Machine-learning estimates, not calculations

Formula & Theory & Remark & Work of separation W$_{sep}$ [J m⁻²] \\
\hline
TiTc(100) (Pm$\bar{3}$m) grown on CuAlTe$_{2}$(103) (I$\bar{4}$2d) & ML-predicted r2SCAN+rVV10 & this method failed a lab check: work of separation & 2.91 \\
FePt(101) (P4/mmm) grown on Pd$_{3}$Sn(110) (Pm$\bar{3}$m) & ML-predicted r2SCAN+rVV10 & - & 2.86 \\
Rh(100) (Fm$\bar{3}$m) grown on Cu$_{2}$CdGeTe$_{4}$(001) (I$\bar{4}$2m) & ML-predicted r2SCAN+rVV10 & this method failed a lab check: work of separation & 2.83 \\
Hf(0001) (P6$_{3}$/mmc) grown on CrB$_{4}$(101) (Pnnm) & ML-predicted r2SCAN+rVV10 & - & 5.19 \\
Si-terminated W5Si3-type Mo$_{5}$Si$_{3}$(110)/Co(0001) interface & ML-predicted r2SCAN+rVV10 & this method has passed no lab check, and failed one on pairs that react & 4.25 \\
FeNi(101) (P4/mmm) grown on BaS(100) (Fm$\bar{3}$m) & ML-predicted r2SCAN+rVV10 & this method failed a lab check: work of separation & 1.09 \\
Cmcm ScGe(001) on P63/mmc Tm(10-10) & ML-predicted r2SCAN+rVV10 & - & 2.34 \\
LaCu$_{2}$(0001) (P6/mmm) grown on NaAlF$_{4}$(010) (Cmcm) & ML-predicted r2SCAN+rVV10 & this method failed a lab check: work of separation & 0.38 \\
Ta(110) (Im$\bar{3}$m) grown on WC(10$\bar{1}$1) (P$\bar{6}$m2) & ML-predicted r2SCAN+rVV10 & - & 5.53 \\
V$_{3}$Sb(111) (Pm$\bar{3}$n) grown on Zr$_{3}$Al$_{3}$C$_{5}$(0001) (P6$_{3}$/mmc) & ML-predicted r2SCAN+rVV10 & - & 3.39 \\
MnPt(101) (P4/mmm) grown on OsAl$_{2}$(110) (I4/mmm) & ML-predicted r2SCAN+rVV10 & this method failed a lab check: work of separation & 3.74 \\
Cu$_{6}$Sn$_{5}$(001) (C2/c) grown on Sr$_{2}$ZnN$_{2}$(001) (I4/mmm) & ML-predicted r2SCAN+rVV10 & this method failed a lab check: work of separation & 1 \\
B-terminated aluminium diboride-type MgB$_{2}$(0001)/Cd(0001) interface & ML-predicted r2SCAN+rVV10 & this method has passed no lab check, and failed one on pairs that react & 2.14 \\
F-43m AlAs(110) on Pnnm FeSe2(101) & ML-predicted r2SCAN+rVV10 & - & 0.86 \\
PbSe(100) (Fm$\bar{3}$m) grown on Ca$_{2}$AsI(10$\bar{1}$4) (R$\bar{3}$m) & ML-predicted r2SCAN+rVV10 & - & 0.99 \\
CoSi$_{2}$(110) (Fm$\bar{3}$m) grown on KCl(110) (Fm$\bar{3}$m) & ML-predicted r2SCAN+rVV10 & this method failed a lab check: work of separation & 0.45 \\
Pt(111) (Fm$\bar{3}$m) grown on Ag$_{2}$F(01$\bar{1}$1) (P$\bar{3}$m1) & ML-predicted r2SCAN+rVV10 & - & 2.19 \\
YAlO$_{3}$(100) (Pnma) grown on BP(110) (F$\bar{4}$3m) & ML-predicted r2SCAN+rVV10 & - & 1.53 \\
zircon-type ScPO$_{4}$(100)/Cu(001) interface & ML-predicted r2SCAN+rVV10 & this method failed a lab check: a work of adhesion's change between two substrates & 0.72 \\
thortveitite-type Y$_{2}$Si$_{2}$O$_{7}$(111)/TiAl(101) interface & ML-predicted r2SCAN+rVV10 & this method failed a lab check: a work of adhesion's change between two substrates & 1.29 \\
Fm-3m LuS(100) on I-43m Ca4Al6O13(100) & ML-predicted r2SCAN+rVV10 & this method failed a lab check: work of separation & 1.35 \\
La(0001) (P6$_{3}$/mmc) grown on Nb$_{3}$B$_{2}$(110) (P4/mbm) & ML-predicted r2SCAN+rVV10 & - & 3.25 \\
TaAs$_{2}$(20$\bar{1}$) (C2/m) grown on TiTc(100) (Pm$\bar{3}$m) & ML-predicted r2SCAN+rVV10 & - & 3.8 \\
ThN(100) (Fm$\bar{3}$m) grown on Co$_{2}$MnAl(100) (Fm$\bar{3}$m) & ML-predicted r2SCAN+rVV10 & - & 2.92 \\